Estimated by a model fitted to DFT

- Pt3Sn(111) bonded to paratellurite-structured TeO2(101): surrogate r2SCAN+rVV10 (remark: this method failed a lab check: a work of adhesion's change between two substrates) ideal work of separation 0.83 J/m^2
- CoAl(110) on PtCoO2(11−20) (delafossite structure): surrogate r2SCAN+rVV10 (remark: this method has passed no lab check, and failed one on pairs that react) ideal work of separation 3.06 J/m^2
- I4/mcm Ta2Ni(110) on R-3m Bi4Se3(0001): surrogate r2SCAN+rVV10 ideal work of separation 2.76 J/m^2
- P4/nmm Ba2OTe(001) on R-3c GaF3(01-12): surrogate r2SCAN+rVV10 ideal work of separation 0.5 J/m^2
- P63/mmc Ti2GaN(0001) on Cmcm ZrSi(010): surrogate r2SCAN+rVV10 ideal work of separation 4.56 J/m^2
- Ba(110) bonded to CuAl2-structured Mo2B(101): surrogate r2SCAN+rVV10 (remark: this method has passed no lab check, and failed one on pairs that react) ideal work of separation 2.06 J/m^2
- Fm-3m Pb(110)/Fddd TiSi2(010) interface: surrogate r2SCAN+rVV10 ideal work of separation 1.47 J/m^2
- R-3c LaCuO3(11-20)/P6/mmm TaB2(10-11) interface: surrogate r2SCAN+rVV10 ideal work of separation 3.14 J/m^2